## amorphous ZrO2/largely disordered LaOs interface
ML-r²SCAN results
remark: a learned potential made the glass; this method failed a lab check
effective work function: 3.47 eV

## amorphous HfSiO4/Pb3Ti interface
ML-r²SCAN results
remark: a learned potential made the glass; this method failed a lab check
effective work function: 4.19 eV